Cs2CuTaSe4 (space group P1); ML-r2SCAN; electronic contribution to the dielectric constant: 4.26
cubic CuBr(110) on top of monoclinic PbTi3O7(100); ML-r²SCAN+rVV10 (remark: this method failed a lab check); work of separation W_sep: 0.45 J m⁻²
Li5IrO4 (space group C2/m); ML-HSE06; predicted band gap: 1.81 eV
KHoO2 (space group R-3m), absolute temperature 300 K; ML-r2SCAN; κL (isotopically pure): 9.4 W/(m·K)
Zn2Ti3O8 (space group P63mc); ML-r2SCAN; bulk elastic modulus: 165 GPa
RuO2(110)/1L-GeS contact; ML-r²SCAN+rVV10; unrelaxed work of separation W_sep: 2.06 J m⁻²
Zn2Te (space group P-1); ML-r²SCAN+U+rVV10; shear modulus G: 17.3 GPa
Ti5BZn4 (space group R-3m), (0001) slab; ML-r2SCAN; specific surface energy: 1.87 J m⁻²
Ca3CuTmO6 (space group C2/c); ML-HSE06 (remark: 4f levels left out); predicted band gap: 2.58 eV
TaMgO4 (space group C2/m); ML-HSE06; electronic contribution to the dielectric constant: 3.26
BaY2Si3O10 (space group P21/m); ML-PBE0; electronic contribution to the dielectric constant: 2.89
YFeSc2O6 (space group Pc); ML-r²SCAN+U and HSE06; electronic contribution to the dielectric constant: 4.42
hexagonal Pm(0001) on top of cubic CdS(110); ML-r²SCAN+rVV10 (remark: this method failed a lab check); work of separation W_sep: 2.24 J m⁻²
ordered RhSn0.75Ge0.25 (space group Pm); ML-r2SCAN; shear modulus G: 52 GPa
Zn0.25Cd0.5Mg0.25Te–CdxMg1−xTe (x = 0.4375) heterointerface grown on CdTe(001); ML-HSE06 + SOC (remark: this method failed a lab check); conduction-band offset (Cd0.4375Mg0.5625Te minus Zn0.25Cd0.5Mg0.25Te): 0.22 eV
Y6C2Te3S (space group C2/m); ML-r2SCAN; Drude plasma frequency: 2.91 eV